Machine-learning estimates for possibly hypothetical materials (not first-principles results).

crystal; space group; case; functional; remark; result
a-SiO₂-Al₂O₃-SrO (molar ratio 64.2:21.2:14.5); -; -; ML-HSE06; a learned potential made the glass; estimated gap with tail states 5.59 eV
La2O3; C2/m; -; ML-r²SCAN+rVV10; -; shear modulus 47.6 GPa
β-Al1.5In0.25Ga0.25O3/β-Al0.5In0.5GaO3 on β-Ga2O3(001); -; -; an ML model of a dielectric-dependent hybrid+SOC; this method failed a lab check; hole barrier from the first layer into the second -0.52 eV
silver zinc indium telluride (AgZn₂InTe₄); I4̄2m, no. 121; tin substitutional on indium (SnIn); ML-r²SCAN+rVV10 with HSE06 band edges; further charges may be stable; transition level above valence band (+1/0) 1.03 eV
amorphous Co78P18Hf4; -; -; ML-r2SCAN; "a learned potential made the glass; the modulus is about 15% above a fully relaxed glass's"; Young's modulus 164 GPa
Mg₆Zr₃CoSi₂Os₇; R3m, no. 160; -; ML-r2SCAN; -; bulk modulus 166 GPa
Li2BaSe2; P-3m1; interstitial I; an ML model of the study of a defect (r²SCAN, against HSE06's band edges); further charges may be stable; defect's formation energy in mid-gap, under the growth that favours it 3.12 eV
Si0.09375Ge0.90625/GaAs0.8125Sb0.1875 on GaAs(001); -; -; ML-HSE06+SOC; this method failed a lab check; hole barrier from the first layer into the second 0.21 eV
copper zinc indium sulfide (CuZn₁₀InS₁₂); P31m, no. 157; zinc-on-indium antisite defect (ZnIn); ML-HSE06; further charges may be stable; transition level above valence band (+1/0) 0.01 eV
Nb3Zn3N; Fd-3m; neutral Zn vacancy, Zn-rich; ML-r2SCAN; -; defect formation energy 2.12 eV
a-Al₀.₆₄Y₀.₃₆O₀.₉N₀.₄; -; -; ML-r²SCAN+rVV10; a learned potential made the glass; Young's modulus 139 GPa
SnO₂(100) [P4₂/mnm]/NaErS₂(101̄4) [R3̄m], fit 2; -; -; ML-r²SCAN+rVV10 with HSE06 band edges; 4f levels left out; valence offset (film less substrate) -2.40 eV
barium strontium titanium oxide (BaSrTi₂O₆); C2, no. 5; (111̄)-oriented surface; ML-r2SCAN; -; surface energy 1.11 J/m²
Sr2YGaO5; P21/c; -; ML-r²SCAN+U; without LO-TO splitting; top optical phonon 724 cm⁻¹
LiFeF3; Cmc21; interstitial Li; ML-r²SCAN with HSE06 band edges; further charges may be stable; transition level above valence band (0/-1) 3.92 eV
Ca-Ta-Al-Ir compound CaTa₂Al₃Ir₄; I4/mmm, no. 139; -; ML-r²SCAN+rVV10; -; bulk modulus 147 GPa
potassium fluoride (KF₃); Cmcm, no. 63; -; ML-HSE06; -; estimated band gap 4.08 eV
monolayer ZrS2 on Cr(110); -; -; ML-r²SCAN+rVV10 with HSE06 band edges; this method failed a lab check; electron barrier 0.65 eV
amorphous Ge23Sb16S61; -; -; ML-HSE06; a learned potential made the glass; estimated gap without tail states 2.65 eV
interface of Ga₀.₈₇₅In₀.₁₂₅As with Si on GaAs(110); -; -; ML-HSE06+SOC; this method failed a lab check; hole barrier from the first layer into the second 0.15 eV
Ta-W-Pd compound TaWPd; Pnma, no. 62; (101)-oriented surface; ML-RPBE; -; adsorption energy of H by RPBE -0.72 eV
TiTe₂–single-layer ZrNCl interface; -; -; ML-r²SCAN+rVV10; -; unrelaxed work of separation 0.22 J/m²
Cd₂SeTe(110) covered by PdIn; -; -; ML-r2SCAN; -; interface energy 0.69 J/m²
C₁₂H₁₀Cl₂As₂Zn; P1̄, no. 2; -; ML-r²SCAN+rVV10; -; energy of formation -0.09 eV per atom